Approximate values from a learned model for known or invented materials (not calculations)

We ran ML-r2SCANh on Y3Be3V3CrMoO15 (C2/c) and found that its formation energy from the elements is -3.03 eV per atom. When the Ti2AlC (0001)/SrS (100) interface is calculated with ML-r2SCAN+rVV10 with HSE06 band edges (remark: this method failed a lab check), the electron barrier height is 0.05 eV. When PdCoO2 (01-12)/Mo2N (001), coincidence cell 3 is calculated with ML-r2SCAN+rVV10 (remark: this method failed a lab check), the interfacial work of separation is 2.92 J/m2. We ran ML-r2SCAN+rVV10 with HSE06 band edges on P63mc PbI2(0001) on Pm-3m CsBr(110) and found that its valence band step from the substrate to the film is -0.27 eV.